Formula & Method & Remark & Modulus of elasticity [GPa] \\
\hline
amorphous Co49Nb19B32 & ML-r2SCAN & a learned potential made the glass; the modulus is about 15% above a fully relaxed glass's & 218 \\